Crystal; Space group; System; Method; Remark; Result
In₀.₁₈₇₅Al₀.₆₈₇₅Ga₀.₁₂₅N/InₓGa₁₋ₓN (x = 0.25) interface on ZnO(101̄0); -; -; ML-HSE06 + spin-orbit coupling; this method failed a lab check; barrier height for holes going from In₀.₁₈₇₅Al₀.₆₈₇₅Ga₀.₁₂₅N to In₀.₂₅Ga₀.₇₅N -0.46 eV
Ag₄SbSe₄; C2/m, monoclinic; -; ML-rev-vdW-DF2; -; estimated band-gap energy 0.00 eV
monolayer ZrSe2 on ZrSiTe; -; -; ML-r²SCAN+rVV10; -; unrelaxed work of separation W_sep 0.27 J m-2
Sc₃Ba/a-Al₂O₃; -; -; ML-DFT (r2SCAN); a learned potential made the glass; unrelaxed work of separation 3.00 J m-2
InₓGa₁₋ₓAs (x = 0.875)/ZnS₁₋ₓSeₓ (x = 0.625) interface on GaAs(001); -; -; ML-HSE06 + spin-orbit coupling; this method failed a lab check; barrier height for electrons going from In₀.₈₇₅Ga₀.₁₂₅As to ZnS₀.₃₇₅Se₀.₆₂₅ 0.80 eV
scandium gold zinc boride (Sc₂Au₅ZnB₂); P4/mbm, tetragonal; (100) slab; ML-DFT (r2SCAN); -; E_surf 1.25 J m-2
bismuth plutonium oxide (Bi₆PuO₁₂); P1̄, triclinic; -; ML-r²SCAN+U and HSE06; -; total (electronic + ionic) dielectric constant 31.6
a-Si₀.₉Sc₀.₁O₁.₉₅ gate dielectric on InGaAs₂; -; -; ML-r²SCAN with hybrid band edges, after melting in r²SCAN; this method failed a lab check; barrier height for electrons going from InGaAs₂ to Si₀.₉Sc₀.₁O₁.₉₅ 4.65 eV
Sr-Sc-Ag-In compound SrScAg₂In₂; P4̄m2, tetragonal; -; ML-DFT (r2SCAN); -; shear modulus 21.5 GPa
CuAlTeS; P3₁21, trigonal; Al-site Au; ML-r²SCAN with HSE06 band edges; further charges may be stable; E(-/0) - E_VBM 0.54 eV
a-GeScOx (Ge:Sc = 95:5); -; -; ML-hybrid DFT (HSE06); a learned potential made the glass; estimated energy gap including band tails 4.81 eV
a-Ta-Si-O-N (cation ratio Ta:Si = 79:21, N/(N+O) = 0.5); -; -; ML-r²SCAN+rVV10; a learned potential made the glass; density 7.88 g cm⁻³
amorphous Ge17Ti18As44Te21; -; -; ML-r²SCAN+D3; a learned potential made the glass; energy of formation -0.32 eV atom⁻¹
zirconium(III) nitride; Fm3̄m, cubic; -; ML-DFT (r2SCAN); without LO-TO splitting; maximum zone-center phonon frequency (no LO-TO splitting) 467 cm⁻¹
SrCaCu₂Ni₂Ir₂; P1, triclinic; -; ML-DFT (r2SCAN); -; electron-phonon resistivity at 300 K 35.1 uOhm cm
(100) SrCdSbF surface; P4/nmm, tetragonal; from the bulk band edges; ML-hybrid DFT (HSE06); -; E_vac − E_VBM 3.64 eV
Sr3Sc2Al8ZnAu6; P1; -; ML-DFT (r2SCAN); -; Drude plasma frequency 3.52 eV
Al0.5625Ga0.4375As0.0625Sb0.9375/In0.6875Al0.3125As0.5Sb0.5 on GaSb(001); -; -; ML-HSE06 + spin-orbit coupling; this method failed a lab check; barrier height for holes going from Al₀.₅₆₂₅Ga₀.₄₃₇₅As₀.₀₆₂₅Sb₀.₉₃₇₅ to In₀.₆₈₇₅Al₀.₃₁₂₅As₀.₅Sb₀.₅ 0.08 eV
Nb-Pd compound NbPd₇; I4/mmm, tetragonal; -; ML-DFT (r2SCAN); -; bulk modulus B 196 GPa
amorphous Mg55Na16Si16Cu13 oxynitride with 50% N; -; -; ML-r²SCAN+rVV10; a learned potential made the glass; density 3.10 g cm⁻³
Zr₃Zn₂InGa₈Ag; P4/mmm, tetragonal; -; ML-DFT (r2SCAN); -; estimated band-gap energy 0.00 eV
SbP; P-6m2; -; ML-DFT (LDA); -; bulk modulus B 50.1 GPa
gallium hafnium nitride (Ga₃HfN₄); Pm3̄m, cubic; migration of the N vacancy, path: the easiest; ML-r²SCAN on a learned potential's paths; -; E_mig 1.81 eV
ErPt₃ on top of AlP (001); -; -; ML-r²SCAN with HSE06 band edges; "this method failed a lab check; 4f levels left out"; Schottky barrier height for electrons 0.70 eV
monolayer InSe on NbN(100); -; -; ML-r²SCAN+rVV10; -; unrelaxed work of separation W_sep 1.52 J m-2
U2Mo2N3; C2/m; (40-1) surface; ML-DFT (r2SCAN); -; work function 3.20 eV
a-In₀.₅₃Sn₀.₂₉Ge₀.₀₉Zr₀.₀₉Ox; -; -; ML-r²SCAN+rVV10; a learned potential made the glass; Young's modulus (Y) 113 GPa
BaTiO3/NaSbO3 on BiAl0.75Sc0.25O3(001); -; -; an ML model of a dielectric-dependent hybrid + spin-orbit coupling; this method failed a lab check; barrier height for holes going from BaTiO₃ to NaSbO₃ 1.29 eV
Mg3Al5; P63/mmc; -; ML-hybrid DFT (HSE06); -; estimated band-gap energy 0.00 eV
amorphous Al68As22Y10 oxide; -; -; ML-DFT (r2SCAN); a learned potential made the glass; energy of formation -2.94 eV atom⁻¹
Ce-Pd-Al compound CePdAl₃; I4mm, tetragonal; (101) slab; ML-DFT (r2SCAN); -; E_surf 1.48 J m-2
potassium hafnium zirconium chloride (K₂HfZr₃Cl₁₂); Fm3̄m, cubic; -; ML-r²SCAN and r²SCAN+rVV10; -; ion-clamped dielectric constant 3.88